Rough figures, taken from calculations and perturbed at random

alpha-aluminum(III) oxide, complex formed by Mg at the Al position and Si at the Al position | approximate HSE | E(+/0) - E_VBM: 0.14 eV
monoclinic hafnium(IV) oxide, complex formed by Al at the Hf position and Ca at the Hf position | approximate HSE (remark: the host may rearrange around Al_Hf–Ca_Hf(0); the host may rearrange around Al_Hf(+1); the host may rearrange around Ca_Hf(0)) | complex binding energy for Fermi level at the host's own trapped hole's level (energy released on pairing): 0.86 eV